{"formula": "TlNbO₂F₂", "sg": "Pc", "xc": "ML-DFT (r2SCAN)", "r2SCAN high-frequency relative permittivity": 4.1}
{"formula": "AlGaAs (Al fraction 0.5)/AlGaAs (Al fraction 0.875) heterojunction, (001) orientation, at the in-plane lattice constant of InP", "xc": "ML-HSE06 + SOC", "remark": "this method failed a lab check", "barrier height for holes going from the first layer to the second layer [eV]": 0.2}
{"formula": "YHf5Zr2N8", "sg": "P21", "xc": "ML-r²SCAN, quasi-harmonic to first order", "r²SCAN orientation-averaged coefficient of linear thermal expansion at 300 K [×10⁻⁶ K⁻¹]": 6}
{"formula": "La₁₃Bi₃Te₉Se₂", "sg": "Fm3̄m", "xc": "ML-hybrid DFT (HSE06)", "predicted band gap Eg [eV]": 0.0}
{"formula": "P3̄m1 AgScSe₂(101̄0)/P6₃/mmc Ti(0001)", "xc": "ML-r²SCAN+rVV10", "remark": "this method failed a lab check", "work of separation W_sep [J m⁻²]": 2.8}
{"formula": "RbEuCr₂O₈", "sg": "C2/m", "case": "V_O (q = 0) defect, oxygen chemical potential at its upper limit", "xc": "ML-DFT (r2SCAN)", "formation energy [eV]": 1.7}
{"formula": "Mg₂HgS₃", "sg": "Cc", "case": "V_Hg (q = 0) defect, mercury chemical potential at its upper limit", "xc": "ML-DFT (r2SCAN)", "formation energy [eV]": 3.4}
{"formula": "Ag₂CdGeS₂Se₂", "sg": "C2", "xc": "ML-r²SCAN and r²SCAN+rVV10", "static εr": 11}
{"formula": "amorphous Sb33W8Te59", "xc": "ML-r²SCAN+rVV10", "remark": "a learned potential made the glass", "energy of formation from the elements [eV/atom]": 0.0}
{"formula": "Hg solute in Co at 450 K", "xc": "ML-DFT (r2SCAN)", "ΔG_seg at grain boundaries [eV]": -0.7}
{"formula": "La₃Mg₂Ag", "sg": "P4/mmm", "xc": "ML-DFT (r2SCAN)", "compression modulus [GPa]": 38}
{"formula": "In₀.₁₈₇₅Al₀.₅Ga₀.₃₁₂₅P/Cd₀.₆₂₅Mg₀.₃₇₅S₀.₆₈₇₅Se₀.₂₅Te₀.₀₆₂₅ heterojunction, (001) orientation, at the in-plane lattice constant of Zn₀.₂₅Cd₀.₇₅Se", "xc": "ML-HSE06 + SOC", "remark": "this method failed a lab check", "barrier height for electrons going from the first layer to the second layer [eV]": -0.1}
{"formula": "Cd3NiTe4", "sg": "I4", "xc": "ML-r²SCAN+rVV10", "compression modulus [GPa]": 45}
{"formula": "Mg₄VO₅", "sg": "P3̄m1", "xc": "ML-DFT (r2SCAN)", "compression modulus [GPa]": 171}
{"formula": "Zr2Ni2GaBi", "sg": "I-42d", "case": "(101) surface, from the bulk band edges", "xc": "ML-hybrid DFT (HSE06)", "E_vac − E_VBM [eV]": 4.3}
{"formula": "amorphous Rh64Sr27Si9 oxide", "xc": "ML-DFT (r2SCAN)", "remark": "a learned potential made the glass", "predicted band gap Eg including band-tail states [eV]": 2.7}
{"formula": "Fm3̄m Xe(100)/I4̄2d ZnHfAs₂(110) heterointerface, coincidence cell 4", "xc": "ML-r²SCAN+rVV10 with HSE06 band edges", "barrier height for holes going from the film to the substrate [eV]": -3.2}
{"formula": "Hf₃Be₄C₅(0001) surface", "sg": "R3̄m", "xc": "an ML model of the study of adsorption in HSE06 (starting from r²SCAN's structures)", "E_ads(H) from HSE06 [eV]": -0.5}
{"formula": "Mg₂Ge (magnesium germanide)", "sg": "P222₁", "xc": "ML-DFT (r2SCAN)", "mean linear CTE at 300 K [×10⁻⁶ K⁻¹]": 17}
{"formula": "ScCu6Au6", "sg": "Immm", "xc": "ML-DFT (r2SCAN)", "E_f [eV/atom]": -0.2}
{"formula": "Mn7Ni5Al4", "sg": "P-43m", "case": "(210) surface", "xc": "ML-DFT (r2SCAN)", "γ_surf [J m⁻²]": 1.9}
{"formula": "1L BiOCl/CuZn(110) interface", "xc": "ML-r²SCAN+rVV10", "work per unit area to rigidly separate the interface [J m⁻²]": 0.3}
{"formula": "Ca₁₁Pt₂S₃O₂₄", "sg": "P2/m", "xc": "ML-hybrid DFT (HSE06)", "predicted band gap Eg [eV]": 3.6}
{"formula": "Ca₂As₂O₇ (calcium pyroarsenate)", "sg": "Cmc2₁", "case": "Ca vacancy (V_Ca) diffusion, ion charge: 2, path: the easiest", "xc": "ML-HSE06 on a learned potential's paths", "E_mig [eV]": 1.5}